# Approximate values from a learned model for materials that may not exist (not calculations)

crystal	space group	theory	resistivity ρ at 300 K [μΩ cm]
PtNi	No. 123	ML-DFT (PBEsol)	4.39
NdZr2Ta2TiGa9	I-4m2	ML-r2SCAN meta-GGA	38.0
CrTaUB<sub>10</sub>	No. 55	ML-r2SCAN meta-GGA	39.0
Ti<sub>12</sub>Ge<sub>6</sub>CN<sub>2</sub>	No. 148	ML-DFT (PBEsol)	94
Cd<sub>6</sub>Ag<sub>7</sub>	No. 125	ML-r2SCAN meta-GGA	7.3
InNiMgLi	No. 216	ML-r2SCAN meta-GGA	6.9
Ti<sub>4</sub>CBi<sub>2</sub>	No. 194	ML-r2SCAN meta-GGA	83
GeCa	No. 5	ML-PBEsol+SOC	69